{"formula": "BaRhAgH6(211) slab", "sg": "F-43m, no. 216", "xc": "ML-r2SCAN+rVV10", "VBM depth below vacuum [eV]": 4.8}
{"formula": "Sr4SnTe5", "sg": "R-3m", "case": "neutral Sr vacancy, Sr-rich", "xc": "ML-r2SCAN+rVV10", "defect formation energy [eV]": 5.6}
{"formula": "1L GaS/TiN(100)", "xc": "ML-r2SCAN+rVV10 with HSE06 band edges", "remark": "this method failed a lab check", "n-type barrier height [eV]": 0.2}
{"formula": "monolayer MoSi2N4 on TiTe2", "xc": "ML-r2SCAN+rVV10", "energy per unit area to separate the interface into unrelaxed slabs [J/m^2]": 0.3}
{"formula": "RbSbSiS4", "sg": "P21/m", "case": "at 300 K", "xc": "ML-r2SCAN+rVV10", "monoisotopic lattice thermal conductivity [W m⁻¹ K⁻¹]": 0.8}
{"formula": "PaAu2In2", "sg": "C2/m, no. 12", "xc": "ML-DFT (r2SCAN)", "compression modulus [GPa]": 96}
{"formula": "BaSnPd29Pb3", "sg": "P3m1", "xc": "ML-DFT (r2SCAN)", "compression modulus [GPa]": 146}
{"formula": "Fd-3m YRh2(110) on I-42d CuInS2(110)", "xc": "ML-r2SCAN+rVV10 with HSE06 band edges", "remark": "this method failed a lab check", "n-type barrier height [eV]": 0.2}
{"formula": "Bi17Sc6GaO36(101) slab", "sg": "P1, no. 1", "case": "from the bulk band edges", "xc": "ML-DFT (r2SCAN)", "VBM depth below vacuum [eV]": 5.4}
{"formula": "Hf2Ta2C3Ru", "sg": "I4/mmm, no. 139", "xc": "ML-DFT (r2SCAN)", "enthalpy of formation [eV per atom]": -0.8}
{"formula": "OsSi(FeO3)2", "sg": "C2", "xc": "ML-hybrid DFT (HSE06)", "predicted band-gap energy [eV]": 1.8}
{"formula": "Y2Ni2Ag", "sg": "Cmmm", "case": "(010) surface", "xc": "an ML model of the study of adsorption in HSE06 (starting from r2SCAN's structures)", "adsorption energy E_ads of OH calculated with the HSE06 hybrid functional [eV]": -1.8}
{"formula": "Si3B2N6(100) slab", "sg": "I-43m, no. 217", "case": "from the bulk band edges", "xc": "ML-DFT (r2SCAN)", "VBM depth below vacuum [eV]": 7.3}
{"formula": "Lu6PtSe5", "sg": "Pbcm", "xc": "ML-r2SCAN+rVV10", "modulus of rigidity [GPa]": 44}
{"formula": "Be2V(PO4)2", "sg": "I-42d", "xc": "ML-r2SCAN+U", "remark": "without LO-TO splitting", "highest optical phonon frequency at Γ [cm-1]": 1167}
{"formula": "BaPtIn", "sg": "P-62m", "xc": "ML-DFT (r2SCAN)", "enthalpy of formation [eV per atom]": -0.8}
{"formula": "Mg3BeTe4", "sg": "P-43m, no. 215", "case": "temperature: 300", "xc": "ML-DFT (r2SCAN)", "direction-averaged phonon thermal conductivity of the isotopically pure crystal at room temperature from the Boltzmann transport equation with r2SCAN [W m⁻¹ K⁻¹]": 14}
{"formula": "Ca4AuNbO8(10-2) slab", "sg": "P21/c, no. 14", "case": "from the bulk band edges", "xc": "ML-DFT (r2SCAN)", "VBM depth below vacuum [eV]": 4.9}
{"formula": "ScTaC", "sg": "Pmmn, no. 59", "xc": "ML-DFT (r2SCAN)", "average linear thermal expansivity at room temperature [ppm/K]": 6}
{"formula": "P63/mmc PtSn(10-11)/P-1 Mg2V2O7(001) junction", "xc": "ML-r2SCAN+rVV10", "remark": "this method failed a lab check", "work per unit area to separate the interface into two free surfaces [J/m^2]": 0.7}
{"formula": "CaLaCoFeO6(111) slab", "sg": "Pc, no. 7", "case": "from the bulk band edges", "xc": "ML-hybrid DFT (HSE06)", "VBM depth below vacuum [eV]": 6.6}
{"formula": "amorphous Ge10Se64Te26", "xc": "ML-r2SCAN+rVV10", "remark": "a learned potential made the glass", "E [GPa]": 15}
{"formula": "LaSc3(BO3)4", "sg": "C2/c", "xc": "ML-hybrid DFT (HSE06)", "optical dielectric constant": 3.3}
{"formula": "Cs3SiTe3(201) slab", "sg": "C2/m, no. 12", "xc": "an ML model of the study of adsorption in HSE06 (starting from r2SCAN's structures)", "HSE06-calculated sulfur adsorption energy ΔE_S [eV]": 0.1}
{"formula": "BaMoSbO6", "sg": "P312", "xc": "ML-HSE06, on the structure from r2SCAN+U", "optical dielectric constant": 3.8}
{"formula": "CaScGa3O7", "sg": "P21, no. 4", "xc": "ML-hybrid DFT (HSE06)", "optical dielectric constant": 3.2}
{"formula": "Ba2NaAs2P(11-20) slab", "sg": "R-3, no. 148", "case": "from the bulk band edges", "xc": "ML-hybrid DFT (HSE06)", "VBM depth below vacuum [eV]": 2.8}
{"formula": "CsBePaS4(010) slab", "sg": "P21/m, no. 11", "xc": "ML-r2SCAN+rVV10", "VBM depth below vacuum [eV]": 5.0}
{"formula": "Tm2Gd2O7", "sg": "R-3m, no. 166", "xc": "ML-r2SCAN+U", "remark": "4f levels left out", "predicted band-gap energy [eV]": 2.9}
{"formula": "Sr3Cu2O4", "sg": "Pnc2, no. 30", "xc": "ML-DFT (r2SCAN)", "modulus of rigidity [GPa]": 37}
{"formula": "In0.8125Ga0.1875P/Al0.5625Ga0.4375As0.4375Sb0.5625 heterojunction, pseudomorphic on InP(001)", "xc": "ML-HSE06 + spin-orbit coupling", "remark": "this method failed a lab check", "Ec(second layer) - Ec(first layer) [eV]": 0.7}
{"formula": "hafnium monoxide (HfO)", "sg": "Fm-3m, no. 225", "xc": "ML-r2SCAN, quasi-harmonic to first order", "r2SCAN-calculated average linear thermal expansivity at room temperature [ppm/K]": 9}